Ag$_2$F$_8$IrSr (space group P2/m) by ML-DFT-r2SCAN → hole mass 7 m_e
C$_{12}$H$_{14}$CdBr$_4$N$_2$ (space group P2$_1$/c) by ML-r2SCAN+rVV10 → hole mass 4 m_e
C$_8$H$_6$BrAgCl$_3$ (space group P2$_1$/c) by ML-r2SCAN+rVV10 → hole mass 5 m_e
Cu9O2(TeO3)4I6 (space group C2/m) by ML-DFT-r2SCAN → hole mass 2.5 m_e